Formula, Space group, System, Theory, Mean lattice thermal conductivity with one isotope of each element at 300 K by the Boltzmann equation in r2SCAN [W/(m K)]
BeAs2Cl2, "R-3m, #166", temperature: 300, ML-r²SCAN+D4, 11.9